amorphous In50Te23S23Se4
functional: ML-r2SCAN+rVV10
remark: a learned potential made the glass
density: 5.57 g/cm³

alumina with a largely disordered AlBa metal gate
functional: ML-r2SCAN
remark: a learned potential made the glass; this method failed a lab check
effective work function: 3.14 eV

bismuth telluride (0001)/OsAs$_{2}$(001) interface, lattice match 2
functional: ML-r2SCAN+rVV10
remark: this method failed a lab check
work of separation: 1.00 J/m²

ThSiO4 in I41/a, (001) surface
functional: an ML model of the study of adsorption in HSE06 (starting from r2SCAN's structures)
adsorption energy of S by HSE06: 1.20 eV

BaSr$_{2}$O$_{3}$ (barium strontium oxide) in No. 164, point defect F$_\text{O}$
functional: ML-r2SCAN with HSE06 band edges
remark: further charges may be stable
transition level above valence band (+1/0): 4.12 eV

YAB (YAl$_{3}$(BO$_{3}$)$_{4}$) in No. 155, point defect Ga$_\text{Y}$
functional: ML-DD-RSH-CAM
remark: further charges may be stable
transition level above valence band (0/-1): 6.56 eV

NbHfBi intermetallic in No. 129, (001) face
functional: an ML model of the study of adsorption in HSE06+D4 (starting from r2SCAN's structures)
adsorption energy of H by HSE06+D4: 0.41 eV

BaMnSc$_{2}$S$_{5}$ (barium manganese scandium sulfide) in No. 36
functional: ML-r2SCAN
static permittivity: 18.1

P4/nmm LaOF(100) on P63mc ZnO(11-20)
functional: ML-r2SCAN+rVV10 with HSE06 band edges
valence offset (film less substrate): -0.56 eV

amorphous arsenic-tellurium-selenium (28 at.% As, 64 at.% Te and 8 at.% Se)
functional: ML-r2SCAN+rVV10
remark: a learned potential made the glass
formation energy: 0.11 eV/atom

CrScIr6 in P4/mmm, neutral Sc vacancy, Sc-rich
functional: ML-r2SCAN
defect formation energy: 4.92 eV

Sr$_{5}$Cu$_{2}$N$_{4}$ (strontium copper nitride) in No. 130, N vacancy diffusion, ion charge: -3, path: the easiest
functional: ML-r2SCAN on a learned potential's paths
migration barrier: 1.57 eV